Estimates for ideal, clean interfaces

We ran estimated r2SCAN+rVV10 on cubic GaAs(100)/cubic Si(110) and found that its work of separation is 2.37 J/m².
We ran estimated r2SCAN+rVV10 on tetragonal CoPt(001)/tetragonal Hf2Ge(101) and found that its work of separation is 4.29 J/m².